Surrogate-model predictions (not first-principles results)

1. I4/mcm Ni2B(211) on Pnma NiGe(001): ML-r2SCAN+rVV10 work function of Ni2B minus that of NiGe 0.75 eV
2. cubic LaSe(100)/monoclinic NbAs2(10-1): ML-r2SCAN+rVV10 work function of LaSe minus that of NbAs2 -2.76 eV
3. Fd-3m ZrMo2(110) on Fm-3m YH2(111), fit 4: ML-r2SCAN+rVV10 work function of ZrMo2 minus that of YH2 1.11 eV
4. I4/mcm W2B(101) on Fm-3m NbN(100): ML-r2SCAN+rVV10 work function of W2B minus that of NbN 1.30 eV
5. α-Tl(0001)/monoclinic Pd7Se2(001): ML-r2SCAN+rVV10 work function of Tl minus that of Pd7Se2 -1.23 eV
6. cubic LaSb(100)/orthorhombic V2B3(010): ML-r2SCAN+rVV10 work function of LaSb minus that of V2B3 -0.23 eV
7. Pm-3m YPt3(100) on P63/mmc Cr2AlC(0001): ML-r2SCAN+rVV10 work function of YPt3 minus that of Cr2AlC 0.65 eV
8. Fm-3m Co2FeSi(100) on P63/mmc V2AlC(0001): ML-r2SCAN+rVV10 work function of Co2FeSi minus that of V2AlC -0.46 eV
9. Fm-3m TiN(100) on Pm-3m Cu3Au(110): ML-r2SCAN+rVV10 work function of TiN minus that of Cu3Au -1.71 eV
10. cubic V3Sn(100)/orthorhombic MoGe2(001): ML-r2SCAN+rVV10 work function of V3Sn minus that of MoGe2 -0.63 eV
11. hexagonal Mg(10-10)/TiSi2(010) [Fddd], fit 2: ML-r2SCAN+rVV10 work function of Mg minus that of TiSi2 -0.79 eV
12. cubic Nb3Al2C(100)/Cu3Au-type VIr3(100): ML-r2SCAN+rVV10 work function of Nb3Al2C minus that of VIr3 -1.15 eV